Compound; Theory; Remark; Static dielectric constant
Hf-Si-Mg-O glass (cation ratio Hf:Si:Mg = 59:29:12); ML-r2SCAN; a learned potential made the glass; 12.7
Ba/Si/Al-doped HfO₂ glass (11 cation % Ba, 9 cation % Si and 4 cation % Al); ML-r2SCAN; a learned potential made the glass; 15.9
amorphous Ga18Se45S37; ML-r2SCAN; a learned potential made the glass; 9.3
Hf-La-Ti-O glass (cation ratio Hf:La:Ti = 52:37:11); ML-r2SCAN; a learned potential made the glass; 21.9
aluminum-carbon-nitrogen-hydrogen glass (66 at.% Al, 13 at.% C, 14 at.% N and 7 at.% H, 2.468 g/cc); ML-r2SCAN; a learned potential made the glass; 14.3
amorphous Zr28Ca29Si21Al22 oxide; ML-r2SCAN; a learned potential made the glass; 12.1
Al-Sn-O glass (cation ratio Al:Sn = 67:33); ML-r2SCAN; a learned potential made the glass; 11.0
B-Hf-La-O glass (cation ratio B:Hf:La = 68:18:14); ML-r2SCAN; a learned potential made the glass; 9.1
Si₂₄.₁Y₈Ti₄.₂Ca₁.₉O₄₄.₅N₁₇.₃ glass; ML-r2SCAN; a learned potential made the glass; 10.6
In-Sn-W-Mg-O glass (cation ratio In:Sn:W:Mg = 65:23:9:3); ML-r2SCAN; a learned potential made the glass; 16.3
silicon-tellurium-selenium glass (20 at.% Si, 36 at.% Te and 44 at.% Se); ML-r2SCAN; a learned potential made the glass; 11.3
Y-Zr-Sr-La-O glass (cation ratio Y:Zr:Sr:La = 37:27:21:15); ML-r2SCAN; a learned potential made the glass; 19.5
amorphous Sb21Ga21Se58; ML-r2SCAN; a learned potential made the glass; 19.6
zirconium-selenium glass (13 at.% Zr and 87 at.% Se); ML-r2SCAN; a learned potential made the glass; 10.9
Zr₂₈.₉B₉Mg₂.₉O₂₉.₆N₂₉.₆ glass; ML-r2SCAN; a learned potential made the glass; 23.9
Hf-B-O glass (cation ratio Hf:B = 71:29); ML-r2SCAN; a learned potential made the glass; 14.6
Al-Ca-Si-B-O glass (cation ratio Al:Ca:Si:B = 32:30:26:12); ML-r2SCAN; a learned potential made the glass; 7.8
silicon-tellurium glass (15 at.% Si and 85 at.% Te); ML-r2SCAN; a learned potential made the glass; 23.7
Ti-Al-Ba-La-O glass (cation ratio Ti:Al:Ba:La = 37:24:20:19); ML-r2SCAN; a learned potential made the glass; 16.5
Si-Mg-Ta-O glass (cation ratio Si:Mg:Ta = 65:27:8); ML-r2SCAN; a learned potential made the glass; 6.10
(Te₀.₆₁Si₀.₃₁Ti₀.₀₈)O₂ glass; ML-r2SCAN; a learned potential made the glass; 14.2
Ga-Hf-Ti-O glass (cation ratio Ga:Hf:Ti = 67:28:5); ML-r2SCAN; a learned potential made the glass; 13.9
P-Ca-O glass (cation ratio P:Ca = 68:32); ML-r2SCAN; a learned potential made the glass; 6.70
antimony-sulfur glass (5 at.% Sb and 95 at.% S); ML-r2SCAN; a learned potential made the glass; 5.51
Sr-Hf-W-O glass (cation ratio Sr:Hf:W = 66:29:5); ML-r2SCAN; a learned potential made the glass; 14.2
amorphous Al46Ga33As21 oxide; ML-r2SCAN; a learned potential made the glass; 9.5
amorphous Ta63Hf28Zr9 oxide; ML-r2SCAN; a learned potential made the glass; 18.8
amorphous Sn68Ga22W10 oxide; ML-r2SCAN; a learned potential made the glass; 14.0
amorphous Hf45Si38Al17 oxide; ML-r2SCAN; a learned potential made the glass; 9.9
germanium-arsenic-tellurium-selenium glass (12 at.% Ge, 4 at.% As, 14 at.% Te and 70 at.% Se); ML-r2SCAN; a learned potential made the glass; 11.2
SiC₀.₂₉₉ glass (2.555 g/cc); ML-r2SCAN; a learned potential made the glass; 18.2
amorphous Ge15Te63Se22; ML-r2SCAN; a learned potential made the glass; 23.4